ML-r²SCAN gives La2CuAu2 in Immm a volume-normalized absorption cross section of a small nanosphere in water (400–700 nm) of 28.0 μm²/μm³.
ML-r²SCAN predicts that Ag3Zn2Co2 in C2/m has a volume-normalized absorption cross section of a small nanosphere in water (400–700 nm) of 17.0 μm²/μm³.
ML-r²SCAN predicts that CeIr2Ti2 in Fddd has a volume-normalized absorption cross section of a small nanosphere in water (400–700 nm) of 12.1 μm²/μm³.
ML-r²SCAN gives Mg3Pd4Si4 in Immm a volume-normalized absorption cross section of a small nanosphere in water (400–700 nm) of 19.1 μm²/μm³.